{"formula": "AlF14InMn3Pt2", "sg": "P-1, #2", "xc": "ML-DFT-HSE06", "predicted least direct gap [eV]": 2.48}
{"formula": "C3H6BiN9O", "sg": "P3m1", "xc": "ML-r2SCAN+rVV10", "hydrostatic bulk modulus [GPa]": 23}
{"formula": "ordered Mg2GaSb0.5As0.5", "sg": "P2/m, #10", "xc": "ML-r2SCAN+rVV10", "interband ε2 (0.5 eV)": 9.2}
{"formula": "Fe4MgO10", "sg": "Amm2, #38", "case": "at T = 300 K", "xc": "ML-r2SCAN+U", "frequency below which heat is carried (50%) [cm-1]": 83.7}
{"formula": "Br8CaNa3Rb3", "sg": "R-3m, #166", "xc": "ML-r2SCAN+rVV10", "volume [Å³ per atom]": 34.0}
{"formula": "La2O4Sr", "sg": "C2/c, #15", "xc": "ML-DFT-r2SCAN", "distance to the next valence band [eV]": 0.002}
{"formula": "CdCsLiO2", "sg": "Cmme, #67", "xc": "ML-r2SCAN+rVV10 shifted to the HSE06 gap", "birefringence at long wavelengths": 0.052}
{"formula": "SeSnTe2Y4", "sg": "P2/m, #10", "xc": "ML-r2SCAN+rVV10", "reflectance (450 nm) [%]": 30.6}
{"formula": "Li2NpInFeO6", "sg": "Imma", "xc": "ML-r2SCAN+U", "predicted least direct gap [eV]": 1.25}
{"formula": "Ba2ScCuZn6", "sg": "Fm-3m", "xc": "ML-DFT-r2SCAN", "reflectance (650 nm) [%]": 54.7}
{"formula": "FeO6Ta2(001) slab", "sg": "P42/mnm, #136", "xc": "ML-r2SCAN+U", "predicted gap at face [eV]": 1.99}
{"formula": "GaNi2Si", "sg": "Fm-3m, #225", "xc": "ML-DFT-r2SCAN", "reflectance (550 nm) [%]": 52.0}
{"formula": "FHO3S", "sg": "P1, #1", "xc": "ML-r2SCAN+rVV10", "universal anisotropy index": 1.83}
{"formula": "CoNb4P", "sg": "P4/mcc, #124", "xc": "ML-DFT-r2SCAN", "reflectance (633 nm) [%]": 59.9}
{"formula": "Na2TiCl6", "sg": "Fm-3m", "xc": "ML-r2SCAN+rVV10", "vibrational free energy (50 K) [meV/atom]": 29.2}
{"formula": "As2MnTi", "sg": "Cccm, #66", "xc": "ML-DFT-r2SCAN", "cohesive energy [eV/atom]": 4.11}